Estimated by a model fitted to DFT

ML-r2SCAN+rVV10 predicts that Zr(0001) [P6<sub>3</sub>/mmc] grown on InVO<sub>4</sub>(010) [Cmcm] (remark: this method failed a lab check: work of separation) has a work of separation of 4.13 J/m².
ML-r2SCAN+rVV10 predicts that the LaB<sub>6</sub>(111)/Zn(0001) interface (remark: this method has passed no lab check, and failed one on pairs that react) has a work of separation of 1.14 J/m².
ML-r2SCAN+rVV10 gives Pnma CaZrO3(001) on P-4m2 Ga2AsP(100) [zincblende (110)] a work of separation of 1.22 J/m².
ML-r2SCAN+rVV10 predicts that P-421c Pd4Se(001) on Pm-3m YAg(100) has a work of separation of 4.89 J/m².
ML-r2SCAN+rVV10 gives Pm-3m TmMg(110) on Fd-3m Si(100) (remark: this method failed a lab check: work of separation) a work of separation of 2.76 J/m².
ML-r2SCAN+rVV10 gives TaB<sub>2</sub>(10-12) [P6/mmm] grown on Ni<sub>3</sub>S<sub>2</sub>(10-11) [R32] a work of separation of 2.75 J/m².
ML-r2SCAN+rVV10 gives Ti(0001) [P6<sub>3</sub>/mmc] grown on CoSn<sub>2</sub>(110) [I4/mcm] a work of separation of 3.35 J/m².
ML-r2SCAN+rVV10 predicts that ZrN(100) [Fm-3m] grown on Y<sub>2</sub>Si<sub>2</sub>O<sub>7</sub>(110) [C2/m] (remark: this method failed a lab check: work of separation) has a work of separation of 1.28 J/m².